Calculated results with some random noise added

| Crystal | Space group | System | Functional | Remark | Result |
|---|---|---|---|---|---|
| hexagonal La2O3 | P-3m1 | N_O-Sr_La complex | approximate HSE06 | the host may rearrange around N_O–Sr_La(+4); N_O–Sr_La(+4) may not be converged | ε(+4/+3) referenced to the valence band edge 1.18 eV |
| monoclinic ZrO2 | - | one C atom in place of a host O atom adjacent to Ta on the Zr sublattice | approximate HSE06 | - | E(+5/-1) − E_VBM 2.66 eV |
| monoclinic HfO2 | - | titanium at a hafnium site next to a vacant hafnium site | approximate HSE06 | the host may rearrange around Ti_Hf–v_Hf(0); the host may rearrange around Ti_Hf–v_Hf(-1); Ti_Hf–v_Hf can rearrange into a lower defect | position of the 0/-1 level above the VBM 1.87 eV |
| germanium | - | C at a site normally held by Ge with a single C atom replacing Ge as its nearest neighbour | approximate HSE06 | - | fixed-charge binding energy (q = -2) -0.74 eV |
| wurtzite GaN | - | C-on-N substitution directly beside a single F interstitial | approximate HSE06 | C_N–F_i(+1) can rearrange into a lower defect; the host may rearrange around C_N–F_i(+1); C_N–F_i can rearrange into a lower defect; the host may rearrange around C_N(+3); F_i can rearrange into a lower defect | binding energy evaluated at the valence band's top 1.68 eV |
| Y3Al5O12 | - | +1 state of Ga(i), garnet | approximate HSE06 | - | hopping barrier for long-range diffusion (in all three dimensions) 0.52 eV |
| rock-salt MgO | - | B on Mg's site next to Ti on Mg's site | approximate HSE06 | B_Mg–Ti_Mg(-2) has rearranged away from the named sites; the host may rearrange around B_Mg–Ti_Mg(-2); some electrons of B_Mg–Ti_Mg(-2) may be the host's own; B_Mg–Ti_Mg can rearrange into a lower defect | -1/-2 charge-state transition energy above the VBM 5.98 eV |
| rhombohedral LaAlO3 | - | F_O substitutional defect and Si at a site normally held by Al side by side | approximate HSE06 | at or just beyond a band edge in HSE06 | E(+2/0) − E_VBM 5.61 eV |
| 4H-SiC | - | complex of As in place of one Si atom and a vacancy on the C site | approximate HSE06 | - | binding energy for E_F pinned at the conduction band's bottom 2.8 eV |
| silicon | - | nearest-neighbour pair of a single Al atom replacing Si and Bi substituting for Si | approximate HSE06 | - | binding energy of the pair in charge state 0 0.7 eV |
| C | Fd-3m | Be migration by the interstitial mechanism, diamond-cubic, charge +2 | approximate HSE06 | - | migration barrier (in all three dimensions) 1.51 eV |
| SnO2 | P42/mnm | diffusing Ru interstitials in the +2 charge state, rutile | approximate r2SCAN | At the highest saddle the closed shell isn't the lowest electronic state; If the spin changes on the way, to 2 unpaired electrons, the barrier in r2SCAN could be as low as 1.88 eV | migration barrier (in all three dimensions) 2.45 eV |
| 2H-WS2 | - | complex of Nb in place of one W atom and a missing W atom | approximate HSE06 | - | binding energy in the neutral charge state -0.33 eV |
| HfZrO4 | Pc | single N atom replacing O in the first coordination shell of a single La atom replacing Zr, an ordered alloy | approximate HSE06 | - | binding energy (positive if they attract) (La_Zr(-1) + N_O(+1) → La_Zr–N_O(0)) 0.92 eV |
| α-quartz SiO2 | P3221 | C replacing a Si atom next to Hf substituting for Si | approximate HSE06 | C_Si–Hf_Si can rearrange into a lower defect | ε(+1/0) measured down from the conduction band edge 6.9 eV |
| In0.5Ga0.5As, with In and Ga in alternate (001) planes (the real alloy is mostly random) | - | substitutional tellurium on the arsenic sublattice next to tellurium in place of one arsenic atom | approximate HSE06 | - | binding energy of the neutral pair -0.11 eV |